| Formula | Space group | System | Method | Remark | Result |
|---|---|---|---|---|---|
| tetragonal ordered BeTe0.8Se0.2 | I41/amd | - | ML-r2SCAN | - | ε∞ 6.65 |
| Ru(0001) coating on LiTaO3(10−10) (lithium niobate structure) | - | - | ML-r2SCAN+rVV10 with HSE06 band edges | - | electron Schottky barrier 1.59 eV |
| Zn(0001) contact to 1L-SnS | - | - | ML-r2SCAN+rVV10 with HSE06 band edges | this method failed a lab check | electron Schottky barrier 0.89 eV |
| orthorhombic MgSiC2 | Pna21 | silicon-on-carbon antisite defect, in the growth that favours it most | ML-r2SCAN with HSE06 band edges | further charges may be stable | E_form (EF at midgap) 3.00 eV |
| orthorhombic CTiO3 | Pnma | titanium-on-carbon antisite defect | ML-HSE06 | further charges may be stable | (0/1−) thermodynamic transition level above the valence band edge 2.07 eV |
| amorphous Ti-Y-O (cation ratio Ti:Y = 67:33) | - | - | ML-r2SCAN | a learned potential made the glass | static dielectric constant ε0 26.3 |
| orthorhombic Hf9V10W3 | Pbcm | (0 1 0) face | an ML model of the study of adsorption in HSE06 (starting from r2SCAN's structures) | - | hybrid-DFT (HSE06) adsorption energy for *H -1.22 eV |
| hexagonal Ca6Y3TeIr | P63/mmc | (11-20) face | ML-r2SCAN | - | work function φ 2.68 eV |
| Na6BeO4 | P63mc | (10-10) surface | ML-r2SCAN | - | ionization potential (IP) 2.40 eV |
| ErPd3S4 | Pm-3n | - | ML-r2SCAN | - | ωp 2.47 eV |
| monoclinic GaCu2RhF10 | Cm | - | ML-r2SCAN+U | without LO-TO splitting | highest Γ-point phonon frequency 626 cm⁻¹ |
| ScAlOsPtSb2 | Pmn21 | (010) surface | ML-r2SCAN | - | ionization potential (IP) 4.04 eV |
| Nb2CS2 contact to 1L-MoSi2N4 | - | - | ML-r2SCAN+rVV10 | - | work of separation without relaxation 0.33 J/m2 |
| Ca3CrGaO7 | P21/c | - | ML-GW (G0W0 from r2SCAN) | - | predicted electronic band gap 1.31 eV |
| Ag2CdZn3Ga2S8 | P1 | Al on Zn's site | ML-r2SCAN with HSE06 band edges | further charges may be stable | (1+/0) thermodynamic transition level above the valence band edge 2.65 eV |
| amorphous Te-Ag-Ge (8 at.% Ag and 7 at.% Ge, balance Te) | - | - | ML-r2SCAN+rVV10 | a learned potential made the glass | formation energy relative to the pure elements 0.11 eV per atom |